# Values estimated by a neural network for real and hypothetical materials (not first-principles results)

1. scandium titanium nitride Sc₈TiN₆ (#148): ML-DFT (r2SCAN) phonon-limited resistivity at 300 K 25.8 μΩ cm
2. intermetallic La₇Y₁₆Zr (#160): ML-DFT (r2SCAN) phonon-limited resistivity at 300 K 162 μΩ cm